Approximate values from a learned model (not first-principles results):

C10H10B2N4 in C2/m
functional: ML-r2SCAN
electronic permittivity by r2SCAN: 2.8